Neural-network predictions for known or invented materials (not calculations)

We ran ML-r2SCAN with spin–orbit coupling on H2 Se2 Te1 Th2 [#166] and found that its r2SCAN gap with the coupling is 2.37 eV.
We ran ML-r2SCAN with spin–orbit coupling on potassium palladium chromium oxide (K2PdCr3O12) [#2] and found that its r2SCAN gap with the coupling is 1.59 eV.
When RbHf2(PO4)3 [R-3c] is calculated with ML-r2SCAN with spin–orbit coupling, the r2SCAN gap with the coupling is 5.85 eV.
When As1 Hf1 O5 Rb1 [#33] is calculated with ML-r2SCAN with spin–orbit coupling, the r2SCAN gap with the coupling is 4.42 eV.